Calculated results with some random noise added

Within approximate HSE, the fluorine-oxygen pair (F_O–O_i) in hexagonal lanthana (remark: F_O–O_i(-1) has rearranged away from the named sites; the host may rearrange around F_O–O_i(-3)) is found to have an ε(-1/-3) − Ev of 4.62 eV. Ga on Al's site next to interstitial N in wurtzite AlN [P63mc] was studied in approximate HSE, where its pairing energy (isolated defects minus complex) for (Ga_Al-N_i)^{•} from Ga_Al^{×} + N_i^{•} equals -0.11 eV. Within approximate HSE, the antimony-carbon pair (Sb_Si–C_i) in diamond cubic silicon [Fd-3m] is found to have an ε(0/-1) − Ev of 0.02 eV. The aluminum-beryllium pair (Al_Si–Be_Si) in 4H-silicon carbide [P6_3mc] was studied in approximate HSE, where its pairing energy (isolated defects minus complex) for (Al_Si-Be_Si)′′′ from Al_Si′ + Be_Si′′ equals -0.74 eV. Within approximate HSE, the hydrogen-hydrogen pair (H_i–H_i) in CuAu-type In0.5Ga0.5As (alloy with ordered site occupancy) is found to have a pairing energy (isolated defects minus complex) for (H_i-H_i)^{×} from H_i^{•} + H_i^{•} + 2 e⁻ of 1.15 eV. Within approximate HSE, the calcium-copper pair (Ca_Hf–Cu_i) in m-hafnia is found to have an ε(+1/0) − Ev of 0.78 eV. The lithium-manganese pair (Li_Ga–Mn_Ga) in wurtzite gallium nitride [P6_3mc] was studied in approximate HSE, where its pairing energy (isolated defects minus complex) for EF = Ev + Eg/2 equals 0.4 eV. Al on Ge's site next to Sb on Ge's site in rutile GeO2 [P42/mnm] was studied in approximate HSE, where its pairing energy (isolated defects minus complex) for p-type limit, EF = Ev equals 0.25 eV. Within approximate HSE, the vacancy-hydrogen pair (Va_O–H_i) in bixbyite scandia (remark: the atom fills the vacancy) is found to have an ε(+1/0) − Ev of 4.68 eV. Within approximate r²SCAN, interstitial lanthanum (La_i) diffusion in zinc-blende gallium phosphide [F-43m] (q=+3) is found to have a migration barrier for 3D percolation of 0.77 eV. Within approximate HSE, the aluminum-magnesium pair (Al_Ti–Mg_Ti) in tetragonal STO (remark: sensitive to the host's soft mode; the perfect host can distort, which the reference lacks; the host may rearrange around Mg_Ti(0)) is found to have a pairing energy (isolated defects minus complex) for (Al_Ti-Mg_Ti)′ from Al_Ti′ + Mg_Ti^{×} of 0.14 eV. The hafnium-vacancy pair (Hf_Al–Va_La) in rhombohedral perovskite LAO was studied in approximate HSE, where its pairing energy (isolated defects minus complex) for (Hf_Al-Va_La)′′ from Hf_Al^{•} + Va_La′′′ equals 0.93 eV. Na on Ca's site next to O on F's site in CaF2 [Fm-3m] was studied in approximate HSE, where its pairing energy (isolated defects minus complex) for (Na_Ca-O_F)′′ from Na_Ca′ + O_F′ equals -0.58 eV. The nitrogen-vacancy pair (N_O–Va_Al) in alpha-aluminum oxide [R-3c] was studied in approximate HSE (remark: N_O–v_Al(-4) may not be converged; N_O–v_Al can rearrange into a lower defect), where its ε(-3/-4) − Ev equals 3.79 eV. The niobium-strontium pair (Nb_Zr–Sr_Zr) in monoclinic zirconium dioxide [P2_1/c] was studied in approximate HSE (remark: the host may rearrange around Nb_Zr–Sr_Zr(+2); a lower state of Nb_Zr–Sr_Zr(+2) may be missing; the host may rearrange around Sr_Zr(+2)), where its pairing energy (isolated defects minus complex) for Fermi level at the host's own trapped hole's level equals 0.17 eV. Within approximate HSE, the nitrogen-silicon pair (N_O–Si_Hf) in hafnium silicate [I4_1/amd] is found to have a pairing energy (isolated defects minus complex) for n-type limit, EF = Ec of -0.33 eV.